| Crystal | Symmetry | Theory | States at the Fermi level [per eV per atom] |
|---|---|---|---|
| rhombohedral Ba2Y6Zr2Pd4S7 | R3m | ML-r2SCAN | 0.46 |
| tetragonal Sc5Ni4Sn | P4/mmm | ML-r2SCAN | 0.61 |
| tetragonal LaRh2Mn9 | I4_1/amd | ML-r2SCAN | 0.61 |
| orthorhombic CaZr2Ga3 | Cmcm | ML-r2SCAN | 0.57 |
| orthorhombic Ti2Rh5Hf | Pbam | ML-r2SCAN | 0.45 |
| tetragonal Zr2GaNiOsRu | P4 | ML-r2SCAN | 0.49 |
| monoclinic Y4Ru2Au3C3 | C2/c | ML-r2SCAN | 0.46 |
| La4Bi3Te | P2/c | ML-r2SCAN+rVV10 | 0.32 |
| orthorhombic SrCu2Cr3 | Cmcm | ML-r2SCAN | 0.40 |
| orthorhombic CaCu2GaSi | Imm2 | ML-r2SCAN | 0.36 |
| orthorhombic Cr2PN | Pmmn | ML-r2SCAN | 0.19 |
| tetragonal Zr2SiAs2 | P4/mbm | ML-r2SCAN | 0.34 |
| cubic MgZn4Ge | F-43m | ML-r2SCAN | 0.31 |
| rhombohedral Ag6AlSn | R3m | ML-r2SCAN | 0.29 |
| orthorhombic Zn8Ga8Ni7Pd | Ibam | ML-r2SCAN | 0.35 |
| monoclinic Ba8Ce3MgSi2Rh4 | C2/m | ML-r2SCAN | 0.69 |
| monoclinic KSb2As | C2/m | ML-r2SCAN+rVV10 | 0.09 |
| orthorhombic Ge3Pd3Au2 | Cmmm | ML-r2SCAN | 0.35 |
| tetragonal ZnCrPd2 | P4/mmm | ML-r2SCAN | 0.36 |
| tetragonal NbHf2Ga2 | P4/mbm | ML-r2SCAN | 0.70 |
| orthorhombic Ba2ScTi4Nb3Al9Sn7 | Pbam | ML-r2SCAN | 0.42 |
| rhombohedral WLaPdC | R3m | ML-r2SCAN | 0.57 |
| Zr2ZnGe3 | Amm2 | ML-r2SCAN | 0.32 |
| Mn3Co2Ge5 | C2 | ML-r2SCAN | 0.39 |